A (0001) slab of Ra2CrH6 (R3m) was studied in ML-DFT (r2SCAN), where its surface energy σ equals 0.4 J/m^2.
A (021) slab of La2P (Cmcm) was studied in ML-DFT (r2SCAN), where its surface energy σ equals 0.8 J/m^2.
Within ML-DFT (r2SCAN), the (20-3) surface of Li2La3O7 (Cm) is found to have a surface energy σ of 0.7 J/m^2.
Within ML-DFT (r2SCAN), a (10-12) slab of palladium monoantimonide (P63/mmc) is found to have a surface energy σ of 0.8 J/m^2.
Within ML-DFT (r2SCAN), the (10-11) surface of TaAg2Sn3Pt3 (R-3m) is found to have a surface energy σ of 1.0 J/m^2.
Within ML-DFT (r2SCAN), a (144) slab of ScZrSi2 (Amm2) is found to have a surface energy σ of 1.5 J/m^2.
A (201) slab of FrCs2K9Sn12S18 (P21) was studied in ML-r2SCAN+rVV10, where its surface energy σ equals 0.3 J/m^2.
Within ML-DFT (r2SCAN), a (20-23) slab of LaZn3As3 (P63/mmc) is found to have a surface energy σ of 0.6 J/m^2.
Within ML-r2SCAN+rVV10, a (103) slab of ReCd7Al16Ge8As32 (I-42m) is found to have a surface energy σ of 1.0 J/m^2.
Within ML-DFT (r2SCAN), a (130) slab of CsY4Ge5 (Cmcm) is found to have a surface energy σ of 0.6 J/m^2.
A (111) slab of Ni3Sn2 (Cmcm) was studied in ML-DFT (r2SCAN), where its surface energy σ equals 1.4 J/m^2.
The (210) surface of Th2AlSi2 (P4/mbm) was studied in ML-DFT (r2SCAN), where its surface energy σ equals 1.3 J/m^2.